Estimated by a model fitted to DFT

We ran ML-predicted r2SCAN+rVV10 on Fm-3m Pd(111) on R-3c Ba3W2O9(01-12) (remark: this method failed a lab check: work of separation) and found that its work of separation is 0.8 J/m².
We ran ML-predicted r2SCAN+rVV10 on the LaCuO₃(01-12)/tetragonal GeO₂(100) interface (remark: this method failed a lab check: work of separation) and found that its work of separation is 0.9 J/m².
When the hexagonal Co(10-10)/TiSi₂(010) [Cmcm] interface is calculated with ML-predicted r2SCAN+rVV10, the work of separation is 4.6 J/m².
When the PdTe(10-10)/InF₃(01-12) interface is calculated with ML-predicted r2SCAN+rVV10 (remark: this method failed a lab check: work of separation), the work of separation is 0.4 J/m².
When P-6m2 MoP(10-11) on P63/mmc Ti2AlN(0001) is calculated with ML-predicted r2SCAN+rVV10, the work of separation is 4.9 J/m².
When the Sn(110)/MoSe₂(0001) interface is calculated with ML-predicted r2SCAN+rVV10 (remark: this method failed a lab check: work of separation), the work of separation is 0.4 J/m².
We ran ML-predicted r2SCAN+rVV10 on the Hf₃Si₂(110)/hexagonal Co(10-10) interface and found that its work of separation is 4.4 J/m².
We ran ML-predicted r2SCAN+rVV10 on Pm-3n V3Sb(110) on Pm-3m Sr3SnO(110) and found that its work of separation is 1.8 J/m².
We ran ML-predicted r2SCAN+rVV10 on I4/mmm TaNi2(110) on Im-3m Nb(110) and found that its work of separation is 4.5 J/m².
When the ZrCoBi(100)/K₂UO₄(001) interface is calculated with ML-predicted r2SCAN+rVV10, the work of separation is 1 J/m².
When P-3m1 SrMg2Bi2(0001) on Fm-3m SrF2(111) is calculated with ML-predicted r2SCAN+rVV10, the work of separation is 0.6 J/m².
We ran ML-predicted r2SCAN+rVV10 on the Nb₃Sn(100)/HfB₂(0001) interface and found that its work of separation is 4.5 J/m².
When Pm-3m LaZn(110) on Pm-3n Nb3Ge(100) is calculated with ML-predicted r2SCAN+rVV10, the work of separation is 2.7 J/m².
We ran ML-predicted r2SCAN+rVV10 on the PrCuS₂(001)/CaCrO₄(100) interface and found that its work of separation is 0.7 J/m².
When the AuZn(110)/SiTe₂(0001) interface is calculated with ML-predicted r2SCAN+rVV10, the work of separation is 0.9 J/m².
We ran ML-predicted r2SCAN+rVV10 on the Ga(010)/TiSi₂(111) (C49 structure) interface (remark: this method has passed no lab check, and failed one on pairs that react) and found that its work of separation is 1.8 J/m².
We ran ML-predicted r2SCAN+rVV10 on the hexagonal CdS(10-10)/CaO₂(001) interface and found that its work of separation is 0.4 J/m².
When Pm-3m LaCd(100) on R-3m Al4C3(0001) is calculated with ML-predicted r2SCAN+rVV10 (remark: this method failed a lab check: work of separation), the work of separation is 1.4 J/m².
When I41/a SrMoO4(101) on Pnma BeAl2O4(100) is calculated with ML-predicted r2SCAN+rVV10, the work of separation is 1.3 J/m².
When the ScF₃(110)/BaSnO₃(110) interface is calculated with ML-predicted r2SCAN+rVV10, the work of separation is 2.3 J/m².
When the ScB₁₂(100)/Ge(110) interface is calculated with ML-predicted r2SCAN+rVV10 (remark: this method failed a lab check: work of separation), the work of separation is 1.9 J/m².
We ran ML-predicted r2SCAN+rVV10 on Al(111) on NbN(110) (rock salt structure) (remark: this method has passed no lab check, and failed one on pairs that react) and found that its work of separation is 3.2 J/m².
We ran ML-predicted r2SCAN+rVV10 on the PbSe(100)/NaI(100) interface and found that its work of separation is 0.5 J/m².
We ran ML-predicted r2SCAN+rVV10 on the Pd(111)/InSe(0001) [P6₃/mmc] interface (remark: this method failed a lab check: work of separation) and found that its work of separation is 1 J/m².